ML estimates for known or invented materials

Crystal & Functional & Remark & Electron barrier [eV] \\
\hline
TiRh3 on 4H-SiC(0001) & ML-r2SCAN with HSE06 band edges & this method failed a lab check & 1.55 \\
niobium disilicide/c-BN(110) interface & ML-r2SCAN with HSE06 band edges & this method failed a lab check & 2.83 \\
NbGa3/zinc oxide (000-1) interface & ML-r2SCAN with HSE06 band edges & this method failed a lab check & -0.33 \\
yttrium monotelluride/diamond(111) interface & ML-r2SCAN with HSE06 band edges & this method failed a lab check & 4.03 \\
HfIr3/diamond(100) interface & ML-r2SCAN with HSE06 band edges & this method failed a lab check & 4.34 \\
WSi2 on 3C-SiC(110) & ML-r2SCAN with HSE06 band edges & this method failed a lab check & 0.62 \\
Mg2Y/AlGaN2(10-10) interface & ML-r2SCAN with HSE06 band edges & this method failed a lab check & 1.69 \\
Nb3Ge on 3C-SiC(110) & ML-r2SCAN with HSE06 band edges & this method failed a lab check & 0.43 \\
Be4B on SiGe(110) & ML-r2SCAN with HSE06 band edges & this method failed a lab check & 0.53 \\
lutetium/6H-SiC(0001) interface & ML-r2SCAN with HSE06 band edges & this method failed a lab check & 1.07 \\
rhenium monosilicide/SiGe(100) interface & ML-r2SCAN with HSE06 band edges & this method failed a lab check & 0.79 \\
ZrRu2 on InAlAs2(110) & ML-r2SCAN with HSE06 band edges & this method failed a lab check & 0.39 \\
AuPb3/aluminum phosphide (110) interface & ML-r2SCAN with HSE06 band edges & this method failed a lab check & 0.94 \\
Nb2Se on Si(001) & ML-r2SCAN with HSE06 band edges & this method failed a lab check & 0.42 \\
NbPtSi/beryllium telluride (110) interface & ML-r2SCAN with HSE06 band edges & this method failed a lab check & 1.84 \\
Sn4As3 on 4H-SiC(000-1) & ML-r2SCAN with HSE06 band edges & this method failed a lab check & 2.08 \\
lanthanum monogermanide/AlGaN2(10-10) interface & ML-r2SCAN with HSE06 band edges & this method failed a lab check & 1.78 \\
RhPb/zinc oxide (0001) interface & ML-r2SCAN with HSE06 band edges & this method failed a lab check & -0.52 \\
YSn3/zinc selenide (001) interface & ML-r2SCAN with HSE06 band edges & this method failed a lab check & 0.58 \\
PtSn4/silicon(111) interface, with Ga segregated at the interface & ML-r2SCAN with HSE06 band edges & this method failed a lab check & 0.73 \\
BePd/diamond(110) interface & ML-r2SCAN with HSE06 band edges & this method failed a lab check & 4.31 \\
La2Ni3 on Ge(001) & ML-r2SCAN with HSE06 band edges & this method failed a lab check & 0.35 \\
cobalt disilicide/O-terminated diamond(100) interface & ML-r2SCAN with HSE06 band edges & this method failed a lab check & 3.03 \\
PtSn on α-Ga2O3(0001) & ML-r2SCAN with HSE06 band edges & this method failed a lab check & 1.48 \\